film of RuAl(110) on PbWO4(101) (scheelite structure); ML-r2SCAN+rVV10 with HSE06 band edges; n-type Schottky barrier 1.83 eV
film of Ba(110) on MgF2(100) (rutile structure); ML-r2SCAN+rVV10 with HSE06 band edges; n-type Schottky barrier 1.09 eV
film of In(101) on V2O5(001) (shcherbinaite structure); ML-r2SCAN+rVV10 with HSE06 band edges; n-type Schottky barrier 0.47 eV
film of Tl(0001) on Mg-terminated KMgF3(001) (cubic perovskite structure); ML-r2SCAN+rVV10 with HSE06 band edges; n-type Schottky barrier 4.08 eV
film of Cu(111) on PbWO4(001) (scheelite structure); ML-r2SCAN+rVV10 with HSE06 band edges; n-type Schottky barrier 1.38 eV
film of CuPd(110) on Ta2O5(111) (B-type pentoxide structure); ML-r2SCAN+rVV10 with HSE06 band edges; n-type Schottky barrier 1.38 eV
film of Pd(001) on BeO(11−20) (wurtzite structure); ML-r2SCAN+rVV10 with HSE06 band edges; n-type Schottky barrier 5.65 eV
TiN(001) on LaScO3(010) (orthorhombic perovskite structure); ML-r2SCAN+rVV10 with HSE06 band edges; n-type Schottky barrier 2.09 eV
film of Ir(111) on Si-terminated La2SiO5(010) (X1 oxyorthosilicate structure); ML-r2SCAN+rVV10 with HSE06 band edges; n-type Schottky barrier 2.89 eV
film of Au(111) on YOF(0001) (rhombohedral oxyfluoride structure); ML-r2SCAN+rVV10 with HSE06 band edges; n-type Schottky barrier 4.05 eV
film of Os(0001) on HfSiO4(101) (zircon structure); ML-r2SCAN+rVV10 with HSE06 band edges; n-type Schottky barrier 3.99 eV
Re(0001) on GaN(10−10) (wurtzite structure); ML-r2SCAN+rVV10 with HSE06 band edges; n-type Schottky barrier 1.24 eV
film of CuPd(110) on Mg-terminated KMgF3(001) (cubic perovskite structure); ML-r2SCAN+rVV10 with HSE06 band edges; n-type Schottky barrier 4.93 eV
film of Ti(0001) on SiO2(101) (α-cristobalite structure); ML-r2SCAN+rVV10 with HSE06 band edges; n-type Schottky barrier 2.98 eV
film of Os(0001) on SiO2(0001) (quartz structure); ML-r2SCAN+rVV10 with HSE06 band edges; n-type Schottky barrier 3.21 eV
film of Ir(111) on GaN(11−20) (wurtzite structure); ML-r2SCAN+rVV10 with HSE06 band edges; n-type Schottky barrier 1.53 eV
film of Ru(0001) on Ta2O5(100) (B-type pentoxide structure); ML-r2SCAN+rVV10 with HSE06 band edges; n-type Schottky barrier 1.21 eV
film of Sn(100) on GeO2(101) (rutile structure); ML-r2SCAN+rVV10 with HSE06 band edges; n-type Schottky barrier 0.61 eV
CoAl(110) on Nb2O5(110) (B-type pentoxide structure); ML-r2SCAN+rVV10 with HSE06 band edges; n-type Schottky barrier 0.72 eV
film of W(110) on GeO2(0001) (quartz structure); ML-r2SCAN+rVV10 with HSE06 band edges; n-type Schottky barrier 0.83 eV
film of TiN(001) on Zr-terminated CaZrO3(010) (orthorhombic perovskite structure); ML-r2SCAN+rVV10 with HSE06 band edges; n-type Schottky barrier 1.41 eV
film of Cu3Au(111) on ZrO2(110) (polar orthorhombic hafnia structure); ML-r2SCAN+rVV10 with HSE06 band edges; n-type Schottky barrier 2.34 eV
Pb(001) on SrF2(110) (fluorite structure); ML-r2SCAN+rVV10 with HSE06 band edges; n-type Schottky barrier 4.14 eV
film of Ni(111) on TiO2-terminated SrTiO3(001) (cubic perovskite structure); ML-r2SCAN+rVV10 with HSE06 band edges; n-type Schottky barrier 0.40 eV